compound & space group & method & reflectance (633 nm) [%] \\
\hline
InZn$_{4}$Mg$_{2}$Ba & No. 166 & ML-r2SCAN & 68.6 \\
Ru$_{2}$La$_{3}$Si$_{4}$ & No. 12 & ML-r2SCAN & 46.5 \\
YLa$_{2}$O$_{4}$ & No. 227 & ML-r2SCAN & 11.4 \\
V$_{6}$WTi & No. 47 & ML-r2SCAN & 55.6 \\